Estimated by a model fitted to DFT

At the ML-estimated HSE06 level, interstitial Fe neighboring a substitutional Bi atom in Si-I shows a complex binding energy for neutral pair from neutral constituents (energy cost of separating the pair) of 0.09 eV.
According to ML-predicted HSE06, K on Hf's site next to Zr on Hf's site in HfO2 (space group Pca21) has a complex binding energy for (K_Hf-Zr_Hf)[3-] formed from K_Hf[3-] + Zr_Hf[0] (energy cost of separating the pair) of 0.07 eV.